Surrogate-model predictions

surrogate HSE06 run on zinc-blende GaAs, substitutional W on the Ga site next to F on the As sublattice finished: binding energy of the -1 complex = 1.55 eV
surrogate HSE06 run on cubic diamond (C), Cu occupying one C site and the H interstitial side by side finished: binding energy (positive if they attract) (between neutral defects) = 3.22 eV